Estimated by a model fitted to DFT

ML-predicted r²SCAN+rVV10 predicts that R3m NiS(11-20) on Fd-3m ZnCr2O4(100) (remark: this method failed a lab check: work of separation) has a work of separation per unit area of 1.3 J/m².